Surrogate-model predictions

monoclinic HfO2 in P21/c, nearest-neighbor pair of interstitial Cr and substitutional Nb on the Hf sublattice by estimated HSE06 => binding energy of the +4 complex -0.53 eV
monoclinic ZrO2, one Zr atom in place of a host O atom paired with the Cr_i defect at nearest-neighbour distance by surrogate HSE06 => reaction energy gain for Zr_O(0) + Cr_i(0) → Zr_O–Cr_i(0) 1.5 eV